# Values estimated by a neural network (not simulated directly)

## NaLaTe2 (P21/m), tellurium-on-sodium antisite defect (Te_Na)
ML-r2SCAN with HSE06 band edges results
remark: further charges may be stable
(0/-) thermodynamic transition level above the valence band edge: 1.1 eV

## La3Eu2Sc3O12 (P-1)
ML-r2SCAN+U results
remark: without LO-TO splitting
highest phonon wavenumber at q = 0 (without LO–TO splitting): 647 cm^-1

## SrY2PdO6 (C2/c)
ML-DFT (r2SCAN) results
estimated Eg: 1.9 eV

## Zr2Si2SbTe (P4/nmm)
ML-DFT (r2SCAN) results
formation enthalpy: -0.8 eV per atom

## CaPtSiO5 (C2/c)
ML-r2SCAN+U results
estimated Eg: 0.9 eV

## Cr2GdS4 (C2/m), (20-1) surface
an ML model of the study of adsorption in HSE06 (starting from r2SCAN's structures) results
F adsorption energy (HSE06): -0.8 eV

## NiSnO3 (R3c)
ML-r2SCAN+U results
hole mass: 6 m0

## BL Ta2NiTe6
ML-r2SCAN+rVV10 results
remark: this method failed a lab check
interfacial work of separation: 0.35 J/m2

## Y5TaMo2O16 (P2/c), (001) surface, from the bulk band edges
ML-DFT (r2SCAN) results
E_vac − E_VBM: 6.7 eV

## amorphous silicon tungsten oxide (W/(Si+W) = 0.1)
ML-r2SCAN with HSE06's shift results
remark: a learned potential made the glass; this method failed a lab check
estimated Tauc optical gap: 5.2 eV

## ZnGa2SnN4 (Pmn21), (110) slab
ML-DFT (r2SCAN) results
E_vac − E_VBM: 5.7 eV

## Hf (P63/mmc), dilute limit of Co doping
ML-DFT (r2SCAN) results
enthalpy of solution from the pure element: 1.1 eV